Machine-learning estimates, not calculations

1. bixbyite In2O3 in Ia-3, Re at a site normally held by In in the first coordination shell of an extra Cl atom between lattice sites: ML-predicted HSE06 (remark: shallow levels aren't counted) ε(+3/+2) measured down from the conduction band edge 0.71 eV